Crystal, Space group, Theory, Result
Y2ScSbO7, "Imma, No. 74", ML-r²SCAN shifted to the HSE06 gap, onset of direct absorption at 10 per μm 6.1 eV
Cs3MoN3, "Cmcm, No. 63", ML-r²SCAN shifted to the HSE06 gap, predicted onset above band gap 0.15 eV